{"compound": "orthorhombic SrBi2Ta2O9(100) with an orthorhombic PtO2(010) overlayer", "method": "ML-r2SCAN+rVV10 with HSE06 band edges", "valence band lineup (PtO2 measured from SrBi2Ta2O9) [eV]": 1.0}
{"compound": "O4SmTa", "space_group": "P2_1/c, no. 14", "method": "ML-r²SCAN", "optical permittivity ε_opt": 4.7}
{"compound": "C2H18MnN2O12S2", "space_group": "P-1, no. 2", "method": "ML-r2SCAN+U", "modulus of rigidity [GPa]": 15}
{"compound": "amorphous Si19Se67S14", "method": "ML-r2SCAN+rVV10", "remark": "a learned potential made the glass", "formation energy [eV atom⁻¹]": -0.2}
{"compound": "AgBiOTe", "space_group": "P-1, no. 2", "method": "ML-HSE06", "predicted bandgap [eV]": 1.0}
{"compound": "Mo3V/amorphous Al2O3 interface, interfacial oxygen 7 nm⁻²", "method": "ML-r²SCAN", "remark": "a learned potential made the glass; this method failed a lab check", "effective work function [eV]": 4.8}
{"compound": "Ge10Si5P25Se60 glass (at.%)", "method": "ML-r2SCAN+rVV10", "remark": "a learned potential made the glass", "formation energy [eV atom⁻¹]": -0.1}
{"compound": "Mo2O7Zn", "space_group": "Pa-3, no. 205", "system": "neutral oxygen-site vacancy, in the oxygen-rich limit", "method": "ML-r²SCAN", "E_form [eV]": 4.3}
{"compound": "Si0.48Al0.39Sc0.07Ta0.06O1.1N0.47 glass", "method": "ML-r²SCAN", "remark": "a learned potential made the glass", "formation energy [eV atom⁻¹]": -2.4}
{"compound": "Ba2In2P4Sr", "space_group": "C2/m, no. 12", "system": "(010) surface plane, from the bulk band edges", "method": "ML-r2SCAN+rVV10", "valence band maximum below the vacuum level [eV]": 3.6}
{"compound": "AcCrIrS6", "space_group": "P2_1/c, no. 14", "method": "ML-r²SCAN", "modulus of rigidity [GPa]": 35}
{"compound": "F3InSn", "space_group": "R-3, no. 148", "method": "ML-r²SCAN", "r2SCAN high-frequency relative permittivity": 3.9}